These calculated values have been blurred a little, so none is exact.

What does approximate r²SCAN give for the charge-state transition level (3+/2+) referenced to the VBM of gallium incorporated on the aluminum sublattice next to a missing aluminum atom in α-aluminum oxide (R3̄c) (remark: Ga_Al–v_Al(+3) can rearrange into a lower defect; Ga_Al–v_Al(+2) can rearrange into a lower defect; Ga_Al–v_Al can rearrange into a lower defect)? -0.2 eV.
When N in place of As at the interface of In0.5Al0.5As on In0.5Ga0.5As(001) (1.44×10¹⁴ per cm²) is treated with approximate r²SCAN, the change in the band discontinuities ΔEv and ΔEc (In₀.₅Al₀.₅As minus In₀.₅Ga₀.₅As) is 0.02 eV.
For a LaSeF(0001) [P6₃/mmc]/C(111) [Fd3̄m] stack, the CBM of LaSeF relative to C at the approximate r2SCAN+rVV10 with HSE06 band edges level of theory is -1.39 eV.
Approximate HSE predicts the complex binding energy ((Ga(Hf)–Ti(Hf)) (q = -2) from Ga(Hf) (q = -1) + Ti(Hf) (q = -1), energy cost of separating the pair) for gallium incorporated on the hafnium sublattice next to titanium incorporated on the hafnium sublattice in ordered Hf₀.₅Zr₀.₅O₂ (Pc, alloy with ordered site occupancy) to be about 0.24 eV.
Property: minimum segregation energy; system: tungsten containing dissolved rhodium at 500 kelvin; approximate r²SCAN value: -2.14 eV.
Checked the approximate r²SCAN migration energy (Em) parallel to [0 1 0] for the tin–vacancy pair moving on the nickel sublattice in orthorhombic nickel monosilicide and got about 2.0 eV.
For the charge-state transition level (3+/+) referenced to the VBM of hafnium incorporated on the silicon sublattice next to a silicon-on-nitrogen antisite in β-silicon nitride (remark: Hf_Si–Si_N(+3) may not be converged), approximate HSE yields 1.9 eV.
Using approximate r²SCAN, we find that the minimum computed energy of the pair at 4.74 Å relative to the pair at its shortest separation (total charge +2) for F on O's site next to Ta on Hf's site in HfZrO4 (Pc, an ordered alloy) is about 0.10 eV.
The approximate HSE value of the complex binding energy ((Sc(Si)–Ti(Si)) (q = -1) from Sc(Si) (q = -1) + Ti(Si) (q = 0), energy cost of separating the pair) for Sc on Si's site next to Ti on Si's site in 4H-SiC (P63mc) is -0.05 eV.
Note that the approximate r2SCAN+rVV10 with HSE06 band edges VBM of Sb₂Te₃ relative to Na₂Te for a Sb₂Te₃(0001) [R3̄m]/Na₂Te(111) [Fm3̄m] stack is about 0.2 eV.
Applied to MoTeSe/WSe₂ bilayer, approximate r2SCAN+rVV10 with HSE06 band edges gives the CBM of MoTeSe relative to WSe₂ as -1.03 eV.
As for a Σ19(116) grain boundary in W with B at interstitial site 2, the mean segregation energy ΔE_seg per point defect with approximate r²SCAN comes out at -4.1 eV.
